Estimated by a model fitted to DFT

We ran ML-predicted HSE06 on Mn on Al's site next to interstitial F in alpha-Al2O3 (R-3c) and found that its E_b for p-type limit, E_F = E_v (energy cost of separating the pair) is -0.35 eV. We ran ML-HSE06 on the Mn–vacancy complex (Mn(W)–V(S)) in tungstenite (WS2) (P6_3/mmc) and found that its E_b for Mn(W)^+1 + V(S)^0 → (Mn(W)-V(S))^+1 (energy cost of separating the pair) is 0.12 eV. We ran ML-estimated HSE06 on the P–Se complex (P(O)–Se(O)) in hexagonal La2O3 and found that its E_b for P(O)^+5 + Se(O)^+2 → (P(O)-Se(O))^+7 (energy cost of separating the pair) is 0.79 eV. We ran ML-HSE06 on the Ti–F complex (Ti(Zn)–F(i)) in wurtzite ZnO and found that its E_b for Ti(Zn)^+2 + F(i)^-1 → (Ti(Zn)-F(i))^+1 (energy cost of separating the pair) is 1.24 eV.